This document contains no calculations or measurements, only machine-learned estimates of what each named method would give. Some random noise has been added.

Modelling the Be-on-Si substitution at the interface that Si(001) forms with amorphous Ga0.9Al0.1O1.5 (remark: an idealized interface; a learned potential made the glass) with ML-estimated r2SCAN, one finds that the segregation energy (energy change on moving the dopant from inside the semiconductor to its most stable interface site) is about -0.5 eV.
For the TiN(001)/La-ended La2SiO5(010) (X1 oxyorthosilicate structure) stack with P at a dose of 1.4e15 cm^-2 between the layers (remark: this method failed a lab check: a work of adhesion's change between two substrates), the relaxed work of separation (impurity left on the energetically preferred surface) at the ML-estimated r2SCAN+rVV10 level of theory is 0.5 J/m2.
In this work, the binding energy (drop in energy from two distant neutral defects to one neutral pair) for an extra Zr atom between lattice sites paired with Na at an interstitial site at nearest-neighbour distance in silicon at the ML-estimated HSE06 level is about 1.16 eV.
Using ML-estimated HSE06, we find that the trapping energy (energy released when the neutral cluster binds one more neutral interstitial) for one Cu atom in an interstitial position added to a vacancy with three Ga on neighbouring lattice sites in Si is 2.2 eV.
Based on ML-estimated r2SCAN, the best-site segregation energy (interface minus semiconductor interior) for the GdSi (FeB type)/SiGe(001) interface with a substitutional N atom (remark: an idealized interface) is estimated at -6.4 eV.
Using ML-estimated r2SCAN, we find that the work of separation after relaxation for an overlayer of Fe(110) on B-ended aluminium diboride-type TiB2(0001) with 3.2 C atoms per square nanometre at the buried interface (remark: not checked against measurements) is about 4.67 J/m2.
We report the ML-estimated HSE06 pair binding strength (energy by which the neutral pair lies below its separate neutral constituents) for the 1NN complex of interstitial H with the Br-on-Si substitution in SiGe (F-43m) as about 1.8 eV.
